Estimated by a model fitted to DFT

Si3Ge(110) [diamond structure (100)] on Sr3As4(010) by ML-estimated r2SCAN+rVV10 → work of separation per unit area 1.17 J/m^2